Machine-learning estimates, not calculations

Crystal	Symmetry	System	Functional	Remark	Result
SiC	P63mc	Sn interstitial, q = +1, 4H	ML-predicted HSE06	-	rate-limiting migration barrier 2.93 eV
diamond-cubic germanium	-	interstitial vanadium atom next to an interstitial Cl atom	ML-HSE06	-	binding energy Eb (Cl(i)^{0} + vanadium(i)^{1+} -> (Cl(i)-vanadium(i))^{1+}, isolated defects minus complex) 0.92 eV
zinc-blende AlAs	F-43m	Fe on Al's site next to interstitial vanadium (V, which isn't a vacancy)	ML-predicted hybrid DFT (HSE06)	shallow levels aren't counted	transition level above valence band (+2/+1) 0.33 eV
zinc-blende ZnSe	-	first-neighbour pair formed by substitutional Ge on the Zn site and interstitial Ni	estimated HSE06	-	binding energy (positive if they attract) (Ge_Zn(0) + Ni_i(0) → Ge_Zn–Ni_i(0)) 0.4 eV
alpha-quartz GeO2	P3121	fluorine on the oxygen site next to a Ga_O substitution	ML-estimated HSE06	-	binding energy (positive if they attract) (F_O(+1) + Ga_O(-1) → F_O–Ga_O(0)) 1.77 eV
wurtzite ZnO	-	substitutional Al on the Zn sublattice paired with a K interstitial	surrogate HSE06	-	binding energy, neutral complex from neutral partners -0.52 eV
crystalline InGaZnO4, with Ga and Zn ordered in rows	-	first-neighbour pair formed by a single H interstitial and Re substituting for In	ML-estimated HSE06	-	association energy for Re_In(0) + H_i(+1) → Re_In–H_i(+1) 0.31 eV
HfSiO4	I41/amd	Zr-on-Hf substitution next to a single Zr atom replacing Hf	estimated HSE06	shallow levels aren't counted	thermodynamic charge transition level (-1/-2) from the valence band 6.35 eV
Cu2O	-	interstitially diffusing W with charge +3, cuprite	surrogate HSE06	-	hopping barrier for long-range diffusion 1.2 eV
zinc-blende GaAs	F-43m	nearest-neighbour pair of substitutional Ga on the As site and Sc substituting for Ga	surrogate HSE06	-	binding energy, neutral complex from neutral partners 0.32 eV
wurtzite AlN	-	Ti substituting for Al as a nearest neighbour of a single Cd atom replacing Al	ML-predicted HSE06	-	Fermi-level-dependent binding energy at the conduction band's bottom -0.46 eV
bulk hexagonal BN	-	Mn on B's site next to N on B's site	estimated HSE06	-	binding energy (positive if they attract) (Fermi level at the conduction band's bottom) 1.63 eV
hexagonal La2O3	-	mobile interstitial Co, q = +2	ML-estimated HSE06	-	long-range migration barrier 0.95 eV
zinc-blende InP	-	single Fe interstitial next to Nb on the In sublattice	ML-estimated HSE06	-	binding energy of the complex formed via Nb_In(+1) + Fe_i(0) → Nb_In–Fe_i(+1) 0.39 eV
β-Si3N4	-	single Fe atom replacing Si next to the Ga_Si substitutional defect	surrogate HSE06	-	fixed-charge binding energy (q = -1) 0.15 eV
monoclinic ZrO2	-	extra C atom between lattice sites adjacent to a single Ta atom replacing Zr	ML-HSE06	shallow levels aren't counted	E_C − ε(+5/+2) 2.59 eV